All values below are estimates from a machine-learned model of what the named method would give, not calculations or measurements. Some random noise has been added.

For a nearest-neighbor La_Ge–S_Ge pair in zinc-blende Si0.5Ge0.5 (ordered arrangement of the alloy atoms), ML-predicted HSE06 gives the binding energy E_b (isolated defects minus complex) for neutral defects as 1.92 eV.
The ML-predicted HSE06 functional places the binding energy (positive if they attract) (between neutral defects) for interstitial N next to interstitial N in diamond cubic Si (Fd-3m) at 1.1 eV.
Result for the Ni interstitial held at a vacancy whose nearest neighbours include three Al in Si (remark: all defects neutral), ML-predicted HSE06 level, interstitial-to-cluster binding energy: about 1.8 eV.
For a pair made of a Na-for-Ge substitution and a vanadium-for-Si substitution in zincblende Si0.5Ge0.5 (ordered alloy), we find the ML-predicted HSE06 E_bind (positive = bound) for neutral defects to be 2.85 eV.
For a Hf<sub>Ge</sub>-Bi<sub>Ge</sub> pair in zinc-blende SiGe (alloy in an ordered configuration), the binding energy (positive if they attract) (between neutral defects) expected from ML-predicted HSE06 is 0.50 eV.
ML-predicted HSE06 E_b (neutral defects, energy released on pairing) for the As–Fe complex (As_Ge–Fe_Si) in zinc-blende SiGe (ordered arrangement of the alloy atoms): 1.9 eV.
The ML-predicted HSE06 prediction for the total binding energy (fully separated minus clustered, neutral charge states throughout) of a monovacancy with two Bi and one S substituted in its first shell in Si is about 6.76 eV.
The table lists the ML-predicted HSE06 binding energy of the complex (neutral defects, isolated defects minus complex) for $\mathrm{V_{Ge}}$-$\mathrm{Zn_{Si}}$ in zinc-blende GeSi (an ordered alloy) as 1.0 eV.
Modelling a dopant-vacancy complex of composition NS3V in diamond-cubic Ge (Fd-3m) with ML-predicted HSE06, one finds that the vacancy-dopant cluster binding energy (amount by which the neutral cluster lies below all its isolated neutral parts) is 8.4 eV.
What does ML-predicted HSE06 give for the pairing energy for neutral pair from neutral constituents (energy released on pairing) of the Re-Zr pair (Re_Si–Zr_Si) in Si-I? 1.9 eV.
Note on the complex formed when one Al atom in an interstitial position joins the vacancy-dopant cluster S2V in diamond cubic Si (Fd-3m) (remark: all defects neutral): interstitial trapping energy with ML-predicted HSE06 is about 3.8 eV.
With ML-predicted HSE06, the pairing energy for neutral defects (> 0 is attractive) for H at an interstitial site neighboring substitutional Cu in diamond cubic elemental silicon is 2.0 eV.
Here the binding energy (neutral pair from neutral constituents, positive means attraction) for the $\mathrm{O_{Si}}$–$\mathrm{Zr_{i}}$ center in zinc-blende SiGe (F-43m, #216, alloy in an ordered configuration) is given by ML-predicted HSE06 as about 2.97 eV.
With exchange and correlation described by ML-predicted HSE06, the interstitial trapping energy (energy before capture minus energy after, neutral charge states throughout) for vanadium at an interstitial site added to a cluster of two In substituted next to a vacancy in diamond cubic Si (Fd-3m) is 2.2 eV.
Going by ML-predicted HSE06, the trapping energy (energy released when the neutral cluster binds one more neutral interstitial) for a dopant-vacancy complex of composition Se3V in Ge after capturing an extra Ag atom between lattice sites should be about 2.5 eV.
Here the capture energy (drop in energy on adding one neutral interstitial to the neutral cluster) for the defect in diamond-cubic Ge made by adding interstitial Pt to a vacant site bordered by three In in substitutional positions is given by ML-predicted HSE06 as about 2.0 eV.
ML-predicted HSE06 predicts the pairing energy (positive means attraction) for neutral pair from neutral constituents for scandium at an interstitial site adjacent to lithium at an interstitial site in diamond cubic elemental silicon (#227) to be 0.6 eV.
[ML-predicted HSE06] The binding energy Eb (energy cost of separating the pair) for neutral defects for a Cu–Nb defect pair (Cu_Ge–Nb_i) in zinc-blende GeSi (chemically ordered alloy) is 2.18 eV.
